Within ML-r²SCAN+rVV10 with HSE06 band edges, a potassium magnesium fluoride (100)/Sr3Sn2O7(100) stack, coincidence cell 2 is found to have a valence band offset (KMgF3 relative to Sr3Sn2O7) of -3.37 eV.
Within ML-r²SCAN+rVV10 with HSE06 band edges, a cesium oxide (0001)/silicon(110) stack, coincidence cell 2 is found to have a valence band offset (Cs2O relative to Si) of 0.00 eV.
a Gd3NbO7(010)/Ba3P4(110) stack was studied in ML-r²SCAN+rVV10 with HSE06 band edges (remark: 4f levels left out), where its valence band offset (Gd3NbO7 relative to Ba3P4) equals -2.60 eV.
a krypton difluoride (101)/rubidium hexachloroplumbate (100) stack was studied in ML-r²SCAN+rVV10 with HSE06 band edges, where its valence band offset (KrF2 relative to Rb2PbCl6) equals -2.49 eV.
Within ML-r²SCAN+rVV10 with HSE06 band edges, a niobium pentoxide (100)/strontium titanate (100) stack is found to have a valence band offset (Nb2O5 relative to SrTiO3) of -0.40 eV.
a gadolinium scandate (110)/bismuth scandate (010) stack, coincidence cell 2 was studied in ML-r²SCAN+rVV10 with HSE06 band edges (remark: 4f levels left out), where its valence band offset (GdScO3 relative to BiScO3) equals -0.35 eV.
Fm-3m LiCl(100) on I41/amd In2S3(001) was studied in ML-r²SCAN+rVV10 with HSE06 band edges, where its valence band offset (LiCl relative to In2S3) equals -1.58 eV.
Within ML-r²SCAN+rVV10 with HSE06 band edges, an yttrium pyrogermanate (100)/rhombohedral molybdenum disulfide (0001) stack is found to have a valence band offset (Y2Ge2O7 relative to MoS2) of -3.39 eV.
Within ML-r²SCAN+rVV10 with HSE06 band edges, Pna21 CdP2(100) on Pnma Sr2Sn(100) is found to have a valence band offset (CdP2 relative to Sr2Sn) of -1.05 eV.
a strontium fluoride (110)/gallium antimonide (110) stack was studied in ML-r²SCAN+rVV10 with HSE06 band edges, where its valence band offset (SrF2 relative to GaSb) equals -6.02 eV.
Within ML-r²SCAN+rVV10 with HSE06 band edges, P21/c Pb2O3(100) on P21/c La2SiO5(010) is found to have a valence band offset (Pb2O3 relative to La2SiO5) of 0.78 eV.
Cmce Bi2TeO6(111) on P63/mmc MoSe2(0001) was studied in ML-r²SCAN+rVV10 with HSE06 band edges, where its valence band offset (Bi2TeO6 relative to MoSe2) equals -1.65 eV.
Within ML-r²SCAN+rVV10 with HSE06 band edges, a magnesium iodide (0001)/cubic germanium telluride (100) stack is found to have a valence band offset (MgI2 relative to GeTe) of -2.51 eV.
Within ML-r²SCAN+rVV10 with HSE06 band edges, an AlInAs2(100) [zincblende (110)]/aluminum nitride (10-10) stack is found to have a valence band offset (AlInAs2 relative to AlN) of 2.29 eV.
Within ML-r²SCAN+rVV10 with HSE06 band edges, Pnnm FeSe2(010) on Cc Ga2S3(010) is found to have a valence band offset (FeSe2 relative to Ga2S3) of 0.87 eV.
an aluminum antimonide (111)B/hexagonal boron nitride (0001) stack was studied in ML-r²SCAN+rVV10 with HSE06 band edges, where its valence band offset (AlSb relative to BN) equals 2.71 eV.
Within ML-r²SCAN+rVV10 with HSE06 band edges, C2/c CaGa4O7(110) on P4/nmm ThOSe(001) is found to have a valence band offset (CaGa4O7 relative to ThOSe) of -1.87 eV.
Within ML-r²SCAN+rVV10 with HSE06 band edges, Fm-3m LiCl(100) on P-1 In4Sn3O12(001), fit 2 is found to have a valence band offset (LiCl relative to In4Sn3O12) of 0.30 eV.
Within ML-r²SCAN+rVV10 with HSE06 band edges, a BaCu2O2(001)/LuMgSb(100) (F-43m) stack is found to have a valence band offset (BaCu2O2 relative to LuMgSb) of -1.97 eV.
Cc Cu2SiSe3(010) on Fm-3m PbS(110) was studied in ML-r²SCAN+rVV10 with HSE06 band edges, where its valence band offset (Cu2SiSe3 relative to PbS) equals 0.14 eV.
a gallium fluoride (0001)/strontium disulfide (112) stack was studied in ML-r²SCAN+rVV10 with HSE06 band edges, where its valence band offset (GaF3 relative to SrS2) equals -6.16 eV.
Within ML-r²SCAN+rVV10 with HSE06 band edges, I-42m Cu2CdSiTe4(001) on R-3c AlF3(01-12) is found to have a valence band offset (Cu2CdSiTe4 relative to AlF3) of 7.04 eV.
Within ML-r²SCAN+rVV10 with HSE06 band edges, a copper indium sulfide (101)/ferroelectric orthorhombic zirconia(100) stack is found to have a valence band offset (CuInS2 relative to ZrO2) of 3.12 eV.
an AlInN2(110) [wurtzite (10-10)]/AlInP2(001) [zincblende (100)] stack was studied in ML-r²SCAN+rVV10 with HSE06 band edges, where its valence band offset (AlInN2 relative to AlInP2) equals -0.84 eV.